Estimated by a model fitted to DFT

{"compound": "2H-WSe2", "system": "nearest-neighbour pair of the H_i defect and interstitial N", "method": "ML-HSE06", "pair binding energy at total charge +2 [eV]": 0.22}
{"compound": "monoclinic HfO2", "system": "Ag substituting for Hf paired with a Cu_i interstitial", "method": "estimated HSE06", "binding energy (positive if they attract) (between neutral defects) [eV]": 6.79}
{"compound": "monoclinic Ga2O3", "system": "As on the Ga sublattice as a nearest neighbour of the Li_i defect", "method": "estimated HSE06", "binding energy (positive if they attract) (As_Ga(+2) + Li_i(+1) → As_Ga–Li_i(+3)) [eV]": -0.63}
{"compound": "wurtzite ZnO", "system": "Sr_Zn-Zr_Zn complex", "method": "ML-HSE06", "neutral-state association energy [eV]": 0.09}
{"compound": "3C-SiC", "space_group": "F-43m", "system": "complex of S in place of one Si atom and a N interstitial", "method": "ML-HSE06", "charge-conserving binding energy for S_Si(+1) + N_i(0) → S_Si–N_i(+1) [eV]": 2.21}
{"compound": "wurtzite AlN", "system": "single Li interstitial with Cl on the N sublattice as its nearest neighbour", "method": "ML-predicted HSE06", "binding energy (positive if they attract) (Cl_N(0) + Li_i(+1) → Cl_N–Li_i(+1)) [eV]": 0.89}
{"compound": "tetragonal rutile SnO2", "system": "substitutional S on the O sublattice beside an Al atom occupying a Sn site", "method": "ML-estimated HSE06", "binding energy (positive if they attract) (between neutral defects) [eV]": 1.24}
{"compound": "diamond (C)", "system": "vanadium at an interstitial site adjacent to Li at an interstitial site", "method": "estimated HSE06", "pairing energy ((Liᵢ-vanadiumᵢ)¹⁺ formed from Liᵢ¹⁺ + vanadiumᵢ⁰, isolated defects minus complex) [eV]": 1.85}
{"compound": "A-type La2O3", "system": "nearest-neighbor pair of interstitial hydrogen and titanium in place of one lanthanum atom", "method": "estimated HSE06", "stabilization energy of the pair in Ti_La(+1) + H_i(+1) → Ti_La–H_i(+2) [eV]": 0.5}
{"compound": "germanium", "system": "Au_Ge-C_Ge complex", "method": "ML-HSE06", "binding energy (positive if they attract) (Au_Ge(-1) + C_Ge(0) → Au_Ge–C_Ge(-1)) [eV]": 0.28}
{"compound": "rutile (TiO2)", "system": "Re_Ti-Sc_Ti complex", "method": "estimated HSE06", "energy gain upon Re_Ti(+3) + Sc_Ti(0) → Re_Ti–Sc_Ti(+3) [eV]": 0.09}
{"compound": "alpha-Al2O3", "space_group": "R-3c", "system": "Ta on the Al site paired with a N_i interstitial", "method": "surrogate HSE06", "fixed-charge binding energy (q = +4) [eV]": -1.47}
{"compound": "bulk 2H-WS2", "system": "chromium interstitial beside a V_W vacancy", "method": "ML-HSE06", "association energy for v_W(-1) + Cr_i(+1) → v_W–Cr_i(0) [eV]": 2.96}
{"compound": "HfZrO4", "space_group": "Pc", "system": "complex of a Ca atom occupying a Zr site and the Zr vacancy, an ordered alloy", "method": "estimated HSE06", "binding energy (positive if they attract) (between neutral defects) [eV]": 1.37}
{"compound": "silicon", "system": "Cl_i interstitial paired with interstitial fluorine", "method": "ML-predicted HSE06", "binding energy for Cl_i(+1) + F_i(+1) → Cl_i–F_i(+2) [eV]": 0.17}
{"compound": "monoclinic ZrO2", "system": "Mg on Zr's site next to interstitial O", "method": "estimated HSE06", "stabilization energy of the pair in Mg_Zr(0) + O_i(0) → Mg_Zr–O_i(0) [eV]": 1.25}
{"compound": "beta-Si3N4", "space_group": "P63/m", "system": "Ge on Si's site next to Re on Si's site", "method": "estimated HSE06", "binding energy (positive if they attract) (Ge_Si(-2) + Re_Si(-1) → Ge_Si–Re_Si(-3)) [eV]": -0.33}
{"compound": "zinc-blende InP", "system": "P_In-Mn_i pair", "method": "estimated HSE06", "binding energy (positive if they attract) (between neutral defects) [eV]": 1.11}
{"compound": "zinc-blende GaP", "space_group": "F-43m", "system": "first-neighbour pair formed by substitutional Re on the Ga site and one N atom in place of a host P atom", "method": "ML-estimated HSE06", "binding energy associated with N_P(0) + Re_Ga(+2) → N_P–Re_Ga(+2) [eV]": 0.01}
{"compound": "cubic Y2O3", "system": "Hf_Y-Fe_i pair", "method": "ML-HSE06", "defect-pair binding energy for Hf_Y(+1) + Fe_i(+3) → Hf_Y–Fe_i(+4) [eV]": -0.72}
{"compound": "wurtzite GaN", "system": "single Na atom replacing Ga and the Y_Ga substitutional defect side by side", "method": "surrogate HSE06", "defect-pair binding energy for Na_Ga(-2) + Y_Ga(0) → Na_Ga–Y_Ga(-2) [eV]": 0}
{"compound": "hafnon, HfSiO4", "system": "Cu_Hf substitutional defect as a nearest neighbour of the Cl_O substitutional defect", "method": "surrogate HSE06", "binding energy of the neutral pair [eV]": 7.54}
{"compound": "bulk hexagonal BN", "system": "one C atom in place of a host N atom directly beside the Na-on-B substitution", "method": "ML-estimated HSE06", "binding energy (positive if they attract) (C_N(+1) + Na_B(0) + h⁺ → C_N–Na_B(+2)) [eV]": 3.76}